YSc electrode on a-HfO2
functional: ML-DFT-r2SCAN
remark: a learned potential made the glass
unrelaxed work of adhesion: 4.14 J/m2

Tl2LaBiSe4 in P2/m, at 300 K
functional: ML-r²SCAN+rVV10
phonon thermal conductivity of the isotopically pure crystal: 0.79 W m⁻¹ K⁻¹

Ga-Al-Ru compound GaAl2Ru in Immm
functional: ML-DFT-r2SCAN
plasma frequency: 4.91 eV

double-layer CrBr3
functional: ML-r²SCAN+rVV10
remark: this method failed a lab check
interlayer separation energy: 0.202 J/m2